Estimated by a model fitted to DFT

Within ML-predicted r2SCAN+rVV10, the Ti (0001)/NbAs2 (10-1) interface is found to have a work of separation of 3.96 J/m².
Ia-3 Dy2O3(110) on R-3 ZnTiO3(10-14) was studied in ML-predicted r2SCAN+rVV10, where its work of separation equals 1.89 J/m².
Within ML-predicted r2SCAN+rVV10, P4/mmm CoPt(100) on Cmcm YGe(010) is found to have a work of separation of 3.52 J/m².
the Zr (10-11)/Na (110) interface was studied in ML-predicted r2SCAN+rVV10, where its work of separation equals 1.23 J/m².
Within ML-predicted r2SCAN+rVV10, the Mo2B (001)/CdCN2 (01-12) interface (remark: this method failed a lab check: work of separation) is found to have a work of separation of 2.14 J/m².
Within ML-predicted r2SCAN+rVV10, the Rh (111)/Ge4As2Te7 (0001) interface (remark: this method failed a lab check: work of separation) is found to have a work of separation of 1.95 J/m².
Within ML-predicted r2SCAN+rVV10, the PtP2 (110)/ZnV2O6 (201) interface is found to have a work of separation of 0.8 J/m².
the CuAu (110)/MgI2 (01-11) interface was studied in ML-predicted r2SCAN+rVV10 (remark: this method failed a lab check: work of separation), where its work of separation equals 0.64 J/m².
Within ML-predicted r2SCAN+rVV10, the Ag (100)/Zr3Al3C5 (0001) interface is found to have a work of separation of 2.39 J/m².
Within ML-predicted r2SCAN+rVV10, Cm AlGa3N4(010) [wurtzite (11-20)] on C2/c BiO2(100) is found to have a work of separation of 1.37 J/m².
Within ML-predicted r2SCAN+rVV10, the TiIr3 (111)/HfN (100) interface is found to have a work of separation of 3.62 J/m².
Within ML-predicted r2SCAN+rVV10, the Cu2GeTe3 (010)/RbTmO2 (0001) interface (remark: this method failed a lab check: work of separation) is found to have a work of separation of 0.34 J/m².
Pm-3m Pd3Sn(111) on P63/mmc TaS2(0001) was studied in ML-predicted r2SCAN+rVV10, where its work of separation equals 1.39 J/m².
Within ML-predicted r2SCAN+rVV10, P-3m1 Ag2F(01-11) on I41/amd CaCrO4(100) (remark: this method failed a lab check: work of separation) is found to have a work of separation of 0.89 J/m².
the YB2 (11-20)/Sr2NBr (0001) interface was studied in ML-predicted r2SCAN+rVV10 (remark: this method failed a lab check: work of separation), where its work of separation equals 0.6 J/m².
Within ML-predicted r2SCAN+rVV10, the Mo2GaC (0001)/IrO2 (101) interface is found to have a work of separation of 5.03 J/m².
the CuAl (001)/TiCoSb (110) interface was studied in ML-predicted r2SCAN+rVV10 (remark: this method failed a lab check: work of separation), where its work of separation equals 2.53 J/m².
Within ML-predicted r2SCAN+rVV10, the Pt (110)/InGaN2 (100) [wurtzite (11-20)] interface (remark: this method failed a lab check: work of separation) is found to have a work of separation of 2.8 J/m².
Na (110) on ScPO4 (100) was studied in ML-predicted r2SCAN+rVV10 (remark: this method failed a lab check: a work of adhesion's change between two substrates), where its work of separation equals 0.65 J/m².
the Re (10-10)/SrGa4 (101) interface was studied in ML-predicted r2SCAN+rVV10, where its work of separation equals 3.4 J/m².
the Ge (100)/Mg3Sb2 (0001) interface was studied in ML-predicted r2SCAN+rVV10, where its work of separation equals 1.04 J/m².
Within ML-predicted r2SCAN+rVV10, the PtIn2 (111)/ThCu2P2 (0001) interface (remark: this method failed a lab check: work of separation) is found to have a work of separation of 1.17 J/m².
Within ML-predicted r2SCAN+rVV10, P6/mmm ThNi2(0001) on P42/mnm RuO2(100) is found to have a work of separation of 4.74 J/m².
Within ML-predicted r2SCAN+rVV10, the Co2Si (100)/CaMg2Sb2 (10-11) interface (remark: this method failed a lab check: work of separation) is found to have a work of separation of 2.12 J/m².